Mg2NiN2 (space group C2), for T = 300 K; ML-r2SCAN meta-GGA; median lifetime of heat-carrying phonons 13.5 ps
PdHf3O8 (space group P1), for T = 300 K; ML-r2SCAN meta-GGA; median lifetime of heat-carrying phonons 16.9 ps
MnNb2O6 (space group C2/c), for T = 300 K; ML-r2SCAN+U; median lifetime of heat-carrying phonons 5.9 ps
MnGaO3 (space group C2/c), for T = 300 K; ML-r2SCAN+U; median lifetime of heat-carrying phonons 15.0 ps
ZnMnFe2O6 (space group R3), for T = 300 K; ML-r2SCAN+U; median lifetime of heat-carrying phonons 13.6 ps
ordered CaSnAs1.5P0.5 (space group C2), for T = 300 K; ML-r2SCAN+rVV10; median lifetime of heat-carrying phonons 7.4 ps
AcCrSe3 (space group Pnma), for T = 300 K; ML-r2SCAN meta-GGA; median lifetime of heat-carrying phonons 11.9 ps
InI3 (space group R-3c), at 300 K; ML-r2SCAN meta-GGA; median lifetime of heat-carrying phonons 7.6 ps